Estimates for ideal, clean interfaces

When Pnma HfSi(001) on P6/mmm LaGa2(0001) is calculated with ML-predicted r2SCAN+rVV10, the work of separation per unit area is 2.23 J m⁻². We ran ML-predicted r2SCAN+rVV10 on Fm-3m NiSi2(111) on R-3m Al4C3(0001) (remark: this method failed a lab check: work of separation) and found that its work of separation per unit area is 0.98 J m⁻². We ran ML-predicted r2SCAN+rVV10 on the cubic Ag(100)/orthorhombic BaZnOS(010) interface (remark: this method failed a lab check: work of separation) and found that its work of separation per unit area is 0.74 J m⁻². We ran ML-predicted r2SCAN+rVV10 on the orthorhombic TiSi(110)/cubic DyH2(110) interface and found that its work of separation per unit area is 2.05 J m⁻². When the cubic TaC(100)/cubic Tl2PtCl6(100) interface is calculated with ML-predicted r2SCAN+rVV10 (remark: this method failed a lab check: work of separation), the work of separation per unit area is 0.58 J m⁻². When the cubic NaBr(100)/tetragonal NdOBr(001) interface is calculated with ML-predicted r2SCAN+rVV10, the work of separation per unit area is 0.33 J m⁻². When the cubic Cu(111)/tetragonal NbP(101) interface is calculated with ML-predicted r2SCAN+rVV10, the work of separation per unit area is 3 J m⁻². When the hexagonal WN(10-10)/orthorhombic PtF4(100) interface is calculated with ML-predicted r2SCAN+rVV10 (remark: this method failed a lab check: work of separation), the work of separation per unit area is 1.29 J m⁻². We ran ML-predicted r2SCAN+rVV10 on the cubic Cs(110)/hexagonal MoP(10-11) interface and found that its work of separation per unit area is 1.06 J m⁻². We ran ML-predicted r2SCAN+rVV10 on P63/mmc Mg(10-11) on C2/m Pt3Si(11-1) and found that its work of separation per unit area is 3.16 J m⁻². We ran ML-predicted r2SCAN+rVV10 on the orthorhombic CuTe(001)/rhombohedral Y6WO12(10-11) interface (remark: this method failed a lab check: work of separation) and found that its work of separation per unit area is 0.55 J m⁻². When Cmcm BaPd(010) on Pm-3m TiTc(110) is calculated with ML-predicted r2SCAN+rVV10, the work of separation per unit area is 1.74 J m⁻². We ran ML-predicted r2SCAN+rVV10 on Pt3Sn(111)/CaO(001) (remark: this method failed a lab check: a work of adhesion's change between two substrates) and found that its interface separation energy is 0.96 J m⁻². When the tetragonal RuO2(100)/monoclinic TaTe2(20-1) interface is calculated with ML-predicted r2SCAN+rVV10, the work of separation per unit area is 0.36 J m⁻². When the monoclinic HfS3(001)/hexagonal AgCoO2(0001) interface is calculated with ML-predicted r2SCAN+rVV10, the work of separation per unit area is 1.02 J m⁻². When Os(0001)/N-terminated Ta2N(−12−11) is calculated with ML-predicted r2SCAN+rVV10 (remark: this method has passed no lab check, and failed one on pairs that react), the interface separation energy is 4.45 J m⁻². When the orthorhombic TaNi3(001)/monoclinic NbTe2(20-1) interface is calculated with ML-predicted r2SCAN+rVV10, the work of separation per unit area is 1.82 J m⁻². We ran ML-predicted r2SCAN+rVV10 on the hexagonal Nd(0001)/cubic GaP(111)B interface (remark: this method failed a lab check: work of separation) and found that its work of separation per unit area is 2.76 J m⁻². When the tetragonal TaNi2(001)/tetragonal AgAlS2(110) interface is calculated with ML-predicted r2SCAN+rVV10 (remark: this method failed a lab check: work of separation), the work of separation per unit area is 2.32 J m⁻². When the rhombohedral InF3(10-14)/cubic Cs2TeCl6(110) interface is calculated with ML-predicted r2SCAN+rVV10, the work of separation per unit area is 0.56 J m⁻². We ran ML-predicted r2SCAN+rVV10 on the cubic YPt3(111)/tetragonal MoO2(101) interface and found that its work of separation per unit area is 2.65 J m⁻². We ran ML-predicted r2SCAN+rVV10 on the orthorhombic YGe(001)/hexagonal ScTe(10-10) interface and found that its work of separation per unit area is 0.65 J m⁻². We ran ML-predicted r2SCAN+rVV10 on Li(110)/Al-terminated Ti2AlN(0001) (remark: this method has passed no lab check, and failed one on pairs that react) and found that its interface separation energy is 1.82 J m⁻². We ran ML-predicted r2SCAN+rVV10 on Fe(110)/CoSi(001) (remark: this method has passed no lab check, and failed one on pairs that react) and found that its interface separation energy is 3.75 J m⁻².